Machine-learning estimates, not calculations

Sr (001)/Li3PO4 (010) stack by estimated r²SCAN+rVV10 (remark: this method failed a lab check: a work of adhesion's change between two substrates) => interfacial work of separation 0.4 J/m^2
hexagonal TaS2 (0001)/hexagonal Y5Si3 (10-10) by estimated r²SCAN+rVV10 => interfacial work of separation 2.78 J/m^2
tetragonal TiSb2 (112)/trigonal BaSb2O6 (11-20) by estimated r²SCAN+rVV10 (remark: this method failed a lab check: work of separation) => interfacial work of separation 2.53 J/m^2
F-43m NiMnSb(100) on Fm-3m TaN(100) by estimated r²SCAN+rVV10 => interfacial work of separation 2.28 J/m^2
cubic MgRh2O4 (100)/rhombohedral Ba2BiSbO6 (01-12) by estimated r²SCAN+rVV10 => interfacial work of separation 1.58 J/m^2
hexagonal Si3N4 (10-10)/orthorhombic RuAl2 (111) by estimated r²SCAN+rVV10 => interfacial work of separation 2.69 J/m^2
Cr(110) on MgWO4(−111) (wolframite structure) by estimated r²SCAN+rVV10 (remark: this method failed a lab check: a work of adhesion's change between two substrates) => interfacial work of separation 1.86 J/m^2
cubic Rb2O (111)/cubic InSb (111)A by estimated r²SCAN+rVV10 => interfacial work of separation 0.87 J/m^2